Machine-learning estimates, not calculations

With ML-predicted r2SCAN+rVV10, we obtain for P4/mmm CuAu(101) on P-3m1 Sc2C(0001) a work of separation of 3.4 J/m².

With ML-predicted r2SCAN+rVV10, we obtain for TiW(100) [bcc (100)] on top of Ge(100) (remark: this method failed a lab check: work of separation) a work of separation of 3.4 J/m².

Calculations on MgPd(111) on top of Co$_{2}$AlSi$_{2}$(01$\bar{1}$1) with ML-predicted r2SCAN+rVV10 yield a work of separation of 2.8 J/m².

Calculations on NdPt$_{2}$(111) on top of tetragonal MoO$_{2}$(101) with ML-predicted r2SCAN+rVV10 yield a work of separation of 3.4 J/m².

With ML-predicted r2SCAN+rVV10, we obtain for bcc W(100) on top of BaMoO$_{3}$(100) a work of separation of 3.6 J/m².

Calculations on TbN(100) on top of NdB$_{3}$O$_{6}$(10$\bar{1}$) with ML-predicted r2SCAN+rVV10 yield a work of separation of 1.3 J/m².

With ML-predicted r2SCAN+rVV10, we obtain for PdHg(110) on top of XeF$_{3}$(10$\bar{1}$) (remark: this method failed a lab check: work of separation) a work of separation of 1.1 J/m².

With ML-predicted r2SCAN+rVV10, we obtain for NbRu(101) on top of TiO$_{2}$(101) (I4$_{1}$/amd) (remark: this method failed a lab check: work of separation) a work of separation of 2.1 J/m².

With ML-predicted r2SCAN+rVV10, we obtain for Pm-3m RuAl(111) on Fm-3m TiC(100) a work of separation of 3.3 J/m².

With ML-predicted r2SCAN+rVV10, we obtain for ScB$_{12}$(110) on top of ZrSiS(001) a work of separation of 1.4 J/m².

Calculations on WTe$_{2}$(001) on top of As$_{2}$Te$_{3}$(001) with ML-predicted r2SCAN+rVV10 (remark: this method failed a lab check: work of separation) yield a work of separation of 0.3 J/m².

With ML-predicted r2SCAN+rVV10, we obtain for Be(0001) on PtSi(011) (MnP structure) (remark: this method has passed no lab check, and failed one on pairs that react) a work of separation of 2.1 J/m².

With ML-predicted r2SCAN+rVV10, we obtain for Co$_{2}$AlSi$_{2}$(11$\bar{2}$0) on top of Ti(10$\bar{1}$0) a work of separation of 4.2 J/m².

With ML-predicted r2SCAN+rVV10, we obtain for Pd$_{3}$Sn(111) on top of Co$_{2}$MnGa(110) a work of separation of 3.5 J/m².

With ML-predicted r2SCAN+rVV10, we obtain for I-43d Y2C3(100) on Pm-3m Ti3AlC(100) a work of separation of 3 J/m².

With ML-predicted r2SCAN+rVV10, we obtain for V$_{3}$B$_{2}$(201) on top of SrHfO$_{3}$(001) (remark: this method failed a lab check: work of separation) a work of separation of 2.7 J/m².

Calculations on Al(001) on CaTiO3(001) (orthorhombic perovskite structure) with ML-predicted r2SCAN+rVV10 (remark: this method failed a lab check: a work of adhesion's change between two substrates) yield a work of separation of 1.1 J/m².

Calculations on Ag(110) on top of LuPd(111) with ML-predicted r2SCAN+rVV10 yield a work of separation of 2.6 J/m².

With ML-predicted r2SCAN+rVV10, we obtain for Ni(111) on top of YNi$_{2}$(111) a work of separation of 3.7 J/m².

With ML-predicted r2SCAN+rVV10, we obtain for TiGa$_{3}$(001) on top of NbIr(100) a work of separation of 4.4 J/m².

Calculations on Al-terminated Ti$_{2}$AlC(0001) with an In(101) overlayer with ML-predicted r2SCAN+rVV10 (remark: this method has passed no lab check, and failed one on pairs that react) yield a work of separation of 1.4 J/m².

Calculations on SmRh(110) on top of Sc$_{3}$InN(110) with ML-predicted r2SCAN+rVV10 yield a work of separation of 2.6 J/m².

With ML-predicted r2SCAN+rVV10, we obtain for I4/mmm KrF2(112) on Pnma LaInO3(001) a work of separation of 2.1 J/m².

Calculations on Sc$_{2}$C(0001) on top of VNi$_{3}$(001) with ML-predicted r2SCAN+rVV10 yield a work of separation of 3.7 J/m².